Machine-learning estimates, not calculations

Calculations on P6/mmm ThNi2(10-10) on Fm-3m Pb(111) with estimated r2SCAN+rVV10 yield an ideal work of separation (W_sep) of 2.43 J/m².
Calculations on F-43m GaAs(100) on P63/mmc WSe2(0001) with estimated r2SCAN+rVV10 yield an ideal work of separation (W_sep) of 0.34 J/m².
Calculations on P63/mmc Ti2AlN(10-10) on Immm Ti3B4(001) with estimated r2SCAN+rVV10 yield an ideal work of separation (W_sep) of 2.64 J/m².
Calculations on Ti₂InN(0001) with a Ru₅Si₃(010) overlayer with estimated r2SCAN+rVV10 yield an ideal work of separation (W_sep) of 5.17 J/m².
Calculations on Co₂MnSn(110) with a Be(0001) overlayer with estimated r2SCAN+rVV10 yield an ideal work of separation (W_sep) of 3.36 J/m².
With estimated r2SCAN+rVV10, we obtain for P42/mnm IrO2(101) on P4/nmm LaSF(001) (remark: this method failed a lab check: work of separation) an ideal work of separation (W_sep) of 1.26 J/m².
Calculations on Ca₃SiO(001) with a Ta(110) overlayer with estimated r2SCAN+rVV10 (remark: this method failed a lab check: work of separation) yield an ideal work of separation (W_sep) of 1.21 J/m².
Calculations on NbAs₂(10-1) with a TaN(11-20) (P-6m2) overlayer with estimated r2SCAN+rVV10 yield an ideal work of separation (W_sep) of 2.14 J/m².
Calculations on ScPt₃(111) with a Zr₂InN(0001) overlayer with estimated r2SCAN+rVV10 yield an ideal work of separation (W_sep) of 4.69 J/m².
Calculations on Au(100) with an YGa₂(11-20) overlayer with estimated r2SCAN+rVV10 yield an ideal work of separation (W_sep) of 2.6 J/m².
Calculations on Ba₂PbO₄(001) with a Nd(0001) overlayer with estimated r2SCAN+rVV10 (remark: this method failed a lab check: work of separation) yield an ideal work of separation (W_sep) of 3.42 J/m².
With estimated r2SCAN+rVV10, we obtain for Ba₂ZnN₂(001) with a CaO(100) overlayer an ideal work of separation (W_sep) of 0.54 J/m².
Calculations on Al(100) with a NbAs₂(20-1) overlayer with estimated r2SCAN+rVV10 yield an ideal work of separation (W_sep) of 1.89 J/m².
With estimated r2SCAN+rVV10, we obtain for CoGe(110) with a MgPd(100) overlayer an ideal work of separation (W_sep) of 2.88 J/m².
Calculations on Tm(10-10) with a SrSn(010) overlayer with estimated r2SCAN+rVV10 yield an ideal work of separation (W_sep) of 1.18 J/m².
With estimated r2SCAN+rVV10, we obtain for Pnma LaYO3(100) on Fddd Ag2SO4(011) an ideal work of separation (W_sep) of 1.37 J/m².